Compound, Symmetry, Case, Functional, Remark, Result
Ga4Te5, I4/m, -, ML-r2SCAN meta-GGA, -, shear modulus G 21.5 GPa
CoSI, Pmmn, -, ML-r²SCAN+rVV10, -, shear modulus G 25.8 GPa
Si0.6Sc0.4O1.8/MoS2 monolayer, -, -, ML-r²SCAN with hybrid band edges, a learned potential made the glass; this method failed a lab check, conduction band offset (insulator minus the semiconductor) 2.70 eV
BaPt2S3, P41212, hydrogen interstitial defect (H_i), ML-r²SCAN with HSE06 band edges, further charges may be stable, (0/-) defect level above the top of the valence band 1.49 eV
(011)-oriented RhBr7 surface, Pnma, from the bulk band edges, ML-r²SCAN+rVV10, -, VBM depth below vacuum 6.50 eV
AgBaYTe3, Cmcm, -, ML-r²SCAN+rVV10, -, K0 39.6 GPa
BiV3O8, Cm, -, ML-HSE06 hybrid DFT, -, estimated energy gap 1.85 eV
Hf8Mg2InTeO8, P1, -, ML-r2SCAN meta-GGA, -, plasma frequency ωp 2.00 eV